Estimated by a model fitted to DFT

We ran ML-r²SCAN+rVV10 on Ni(001) on Sn-ended Zr2SnC(0001) (211 MAX structure) (remark: this method has passed no lab check, and failed one on pairs that react) and found that its work of separation (WoS) is 3.7 J/m².
When Ti6Ge5(010) with a Fe4N(100) overlayer is calculated with ML-r²SCAN+rVV10, the work of interfacial separation is 4.3 J/m².
We ran ML-r²SCAN+rVV10 on Pm-3m CoAl(111) on P63/mmc PtSb(10-10) and found that its work of interfacial separation is 2.7 J/m².
We ran ML-r²SCAN+rVV10 on a Cu(001) coating on TaN-terminated tungsten carbide-structured TaN(10−11) (remark: this method has passed no lab check, and failed one on pairs that react) and found that its work of separation (WoS) is 2.8 J/m².
We ran ML-r²SCAN+rVV10 on Fm-3m YP(100) on I-42d ZnSnAs2(110) (remark: this method failed a lab check: work of separation) and found that its work of interfacial separation is 0.9 J/m².
We ran ML-r²SCAN+rVV10 on Ta2Si(112) with a LiPd(0001) overlayer and found that its work of interfacial separation is 3.7 J/m².
We ran ML-r²SCAN+rVV10 on a V(110) coating on NaCl(110) (remark: this method failed a lab check: a work of adhesion's change between two substrates) and found that its work of separation (WoS) is 0.8 J/m².
We ran ML-r²SCAN+rVV10 on AgCoO2(0001) with a RuO2(100) overlayer (remark: this method failed a lab check: work of separation) and found that its work of interfacial separation is 1.4 J/m².
We ran ML-r²SCAN+rVV10 on MgGeN2(010) with a Ta2N(10-10) overlayer (remark: this method failed a lab check: work of separation) and found that its work of interfacial separation is 3.8 J/m².
We ran ML-r²SCAN+rVV10 on Pt3Si(10-1) with a Rh2P(100) overlayer and found that its work of interfacial separation is 3.9 J/m².
When P63/mmc MnSb(10-10) on Fm-3m LaS(100) is calculated with ML-r²SCAN+rVV10, the work of interfacial separation is 1.1 J/m².
We ran ML-r²SCAN+rVV10 on Ta3Al2C(100) with a LaSn3(110) overlayer and found that its work of interfacial separation is 2.6 J/m².
When YCu5(10-10) with a CoB(001) overlayer is calculated with ML-r²SCAN+rVV10, the work of interfacial separation is 3.8 J/m².
We ran ML-r²SCAN+rVV10 on TaN(10-10) [P-6m2] with a Pd2B(101) overlayer and found that its work of interfacial separation is 1.5 J/m².
When NaErS2(0001) with a Zr(10-11) overlayer is calculated with ML-r²SCAN+rVV10 (remark: this method failed a lab check: work of separation), the work of interfacial separation is 1.2 J/m².
When Im-3m Cr(100) on I-42m Cu2CdGeTe4(110) is calculated with ML-r²SCAN+rVV10 (remark: this method failed a lab check: work of separation), the work of interfacial separation is 1.9 J/m².